Read every value below as a machine-learned estimate of what the stated method would give, not as a calculation or measurement. Some random noise has been added.

Q: What is the ML-predicted HSE06 binding energy for a complex of substitutional La on the Ge site and an extra S atom between lattice sites at nearest-neighbour separation in Ge (Fd-3m) (remark: all defects neutral)? A: 1.95 eV.
In this work, the relaxed separation energy per unit area for Pb(001)/C40-type TaSi2(10-11) with Cl at a coverage of 1.22 ML between film and substrate (remark: this method has passed no lab check, and failed one on pairs that react) at the ML-predicted r2SCAN+rVV10 level is about 0.52 J/m2.
Going by ML-predicted r2SCAN, the best-site segregation energy for an interstitial C atom at the interface of Be (hcp) on Si(110) (remark: an idealized interface) should be -2.80 eV.
System: a complex of the B interstitial and one Fe atom in an interstitial position at nearest-neighbour separation in BAs; functional: ML-predicted HSE06; pair binding energy (neutral charge states, negative if unbound): 1.3 eV.
